Properties predicted by machine learning (not calculations):

Calculations on In on H-terminated diamond(001) with ML-r2SCAN with HSE06 band edges (remark: this method failed a lab check) yield an electron barrier height of 4.91 eV.
Calculations on Ba8O7(O2) (P63/mcm) with ML-DFT-r2SCAN yield a heat of formation of -2.65 eV/atom.
With ML-DFT-r2SCAN, we obtain for CaYAl2CoRh (Pmm2) a heat of formation of -0.52 eV/atom.
With ML-r2SCAN+rVV10, we obtain for monolayer MoSe2 on RuAl(110) a rigid work of separation of 1.36 J/m2.
With ML-r2SCAN+rVV10, we obtain for La2ScAs3 (Immm) a heat of formation of -1.70 eV/atom.
Calculations on a (10-12)-oriented surface of Hf5Al3N (P63/mcm) with ML-DFT (LDA) yield a surface formation energy of 2.24 J/m2.
Calculations on the interface of Al0.6875Ga0.3125As0.875P0.125 with In0.375Al0.625As0.75Sb0.25 on a (001) GaAs substrate with ML-HSE06 with spin–orbit coupling (remark: this method failed a lab check) yield a VBM of Al0.6875Ga0.3125As0.875P0.125 relative to In0.375Al0.625As0.75Sb0.25 of -0.70 eV.
Calculations on a (311)-oriented surface of Ca11Ga7 (Fm-3m) with ML-DFT-r2SCAN yield a r²SCAN adsorption energy of OH of -2.75 eV.
Calculations on Zr0.74Al0.26OxNy glass (N/(N+O) = 0.35) with ML-r2SCAN+rVV10 (remark: a learned potential made the glass) yield a density of 5.07 g/cc.
With ML-DFT-r2SCAN, we obtain for Be2HfF8 (P-4n2) an effective mass (holes) of 13.0 mₑ.
With ML-r2SCAN+rVV10, we obtain for Cs2LiYSb2 (Ibam) an effective mass (holes) of 0.78 mₑ.
Calculations on the interface of Hg0.4375Cd0.5625S with Al0.5Ga0.5As0.375Sb0.625 on a (001) InP substrate with ML-HSE06 with spin–orbit coupling (remark: this method failed a lab check) yield a CBM of Al0.5Ga0.5As0.375Sb0.625 relative to Hg0.4375Cd0.5625S of 1.35 eV.